# Surrogate-model predictions for materials that may not exist

- NaReO4 in C2/m: ML-DFT (r2SCAN) single-crystal elastic constant C66 13 GPa